ML-r2SCAN+rVV10 shifted to the HSE06 gap gives Tl2LiBr3O in Amm2 an index of refraction along c at a wavelength of 589 nm of 2.38.
ML-r2SCAN gives the (001) surface of CuC4ONH7Cl in C2/m an estimated band gap energy at the crystal face of 2.94 eV.
ML-r2SCAN gives Mn2AlGaTe2O12 in C2/c (at 300 K) a frequency ω at which the normalized cumulative κ_L reaches 50% of 75.3 cm⁻¹.
ML-r2SCAN predicts that La6MgGa2Fe12As3Se6 in P-4m2 has an energy width ΔE of the hyperbolic window of 0.000 eV.
ML-r2SCAN gives Mn3Rh3Al2 in Pmmm a largest principal plasma frequency of 3.71 eV.
ML-r2SCAN gives CsTiF3 in Cmcm an estimated dE_g/d ln V of -0.06 eV.
ML-r2SCAN predicts that Ir8Ge2As in C2/m has an rms band velocity at the Fermi level of 3.02 ×10⁵ m/s.
ML-r2SCAN predicts that La2OSeF2 in R-3m (for T = 300 K) has a four-phonon scattering as a percentage of all scattering of heat-carrying phonons of 6.9.